Estimates for ideal, clean interfaces

tetragonal AcOCl (001) covered by cubic RbGeI₃ (100) was studied in ML-r2SCAN+rVV10, where its work of separation equals 0.28 J/m². Cu (111)/Mo-terminated Mo₃Si (110) was studied in ML-r2SCAN+rVV10 (remark: this method has passed no lab check, and failed one on pairs that react), where its work of separation equals 4.1 J/m². Nb (110)/TeO₂ (101) was studied in ML-r2SCAN+rVV10 (remark: this method failed a lab check: a work of adhesion's change between two substrates), where its work of separation equals 3.51 J/m². Within ML-r2SCAN+rVV10, cubic TiRu (110) covered by C15 YRh₂ (111) is found to have a work of separation of 3.45 J/m². monoclinic SrAl₄O₇ (110) covered by cubic C (111) was studied in ML-r2SCAN+rVV10, where its work of separation equals 1.78 J/m². Within ML-r2SCAN+rVV10, P63/mmc Sm(0001) on I4122 CdAs2(100) (remark: this method failed a lab check: work of separation) is found to have a work of separation of 2.05 J/m². orthorhombic InI (001) covered by tetragonal NbTe₄ (110) was studied in ML-r2SCAN+rVV10 (remark: this method failed a lab check: work of separation), where its work of separation equals 0.25 J/m². Within ML-r2SCAN+rVV10, tetragonal Th₂N₂Te (101) covered by hexagonal ScTe (101̄0) (remark: this method failed a lab check: work of separation) is found to have a work of separation of 0.7 J/m². Within ML-r2SCAN+rVV10, Pm-3m RuAl(100) on Pnma CoB(001) is found to have a work of separation of 5.31 J/m². P63mc CdS(10-10) on F-43m AlAs(111)A was studied in ML-r2SCAN+rVV10, where its work of separation equals 1.16 J/m². Within ML-r2SCAN+rVV10, Pm-3m HfRu(110) on P21/c La2Si2O7(011) (remark: this method failed a lab check: work of separation) is found to have a work of separation of 1.34 J/m². Within ML-r2SCAN+rVV10, tetragonal Si₃Ge (112) [diamond structure (110)] covered by cubic RbAu (100) is found to have a work of separation of 1.54 J/m².